Surrogate-model predictions

compound	functional	work of separation [J m⁻²]
Ti2AlC(0001) [P6_3/mmc] with a LaRu2(100) [Fd-3m] overlayer	ML-estimated r2SCAN+rVV10	3.95